Within ML-r2SCAN shifted to the HSE06 gap, Ca3O6PtZn (R-3c, rhombohedral) is found to have an energy at which direct absorption first reaches 1 per micrometre of 4.6 eV.
Cr3B7O13As (F-43c) was studied in ML-r2SCAN+U shifted to the HSE06 gap, where its energy at which direct absorption first reaches 1 per micrometre equals 3.6 eV.